Estimated by a model fitted to DFT

{"compound": "monoclinic HfO2", "system": "Ti on Hf's site next to interstitial H", "method": "estimated HSE06", "remark": "shallow levels aren't counted", "(-2/-3) level measured from the valence band maximum [eV]": 5.58}
{"compound": "SiC", "space_group": "F-43m", "system": "Mg migration by the interstitial mechanism, 3C, charge +2", "method": "ML-predicted r2SCAN", "migration enthalpy [eV]": 2.57}
{"compound": "θ-Al2O3", "system": "chlorine atom at an interstitial site beside boron substituting for aluminum", "method": "ML-estimated HSE06", "binding energy (attraction positive) for B_Al(+1) + Cl_i(+2) → B_Al–Cl_i(+3) [eV]": 0.75}
{"compound": "A-type La2O3", "system": "nearest-neighbour configuration of a single Li atom replacing La and C substituting for La", "method": "surrogate HSE06", "remark": "shallow levels aren't counted", "-5/-7 level relative to the VBM [eV]": 4.69}
{"compound": "wurtzite GaN", "system": "lutetium substituting for gallium beside cadmium replacing a gallium atom", "method": "estimated HSE06", "binding energy (positive if they attract) (Cd_Ga(0) + Lu_Ga(0) → Cd_Ga–Lu_Ga(0)) [eV]": 0.05}
{"compound": "monoclinic ZrO2", "system": "complex of a Ga atom occupying an O site and Ge at a Zr site", "method": "ML-estimated HSE06", "pair binding energy at total charge -3 [eV]": 0.87}
{"compound": "wurtzite AlN", "space_group": "P63mc", "system": "vacancy on the Al site paired with a Be atom at an interstitial site", "method": "surrogate HSE06", "remark": "shallow levels aren't counted", "+1/0 level, VBM-referenced [eV]": 1.15}
{"compound": "C", "space_group": "Fd-3m", "system": "interstitial Mn beside a F interstitial", "method": "ML-HSE06", "binding energy of the complex formed via F_i(-1) + Mn_i(+1) → F_i–Mn_i(0) [eV]": 1.97}
{"compound": "β-Si3N4", "system": "Al_Si substitution paired with Mn substituting for Si", "method": "ML-estimated HSE06", "remark": "shallow levels aren't counted", "(+1/0) level measured from the valence band maximum [eV]": 0.11}
{"compound": "silicon", "system": "first-neighbour pair formed by N at an interstitial site and a single Si vacancy", "method": "ML-predicted HSE06", "association energy for v_Si(0) + N_i(0) → v_Si–N_i(0) [eV]": 2.83}
{"compound": "orthorhombic Si2N2O", "system": "single Se atom replacing N adjacent to the Te-on-O substitution", "method": "estimated HSE06", "charge-neutral pair binding energy [eV]": 0.45}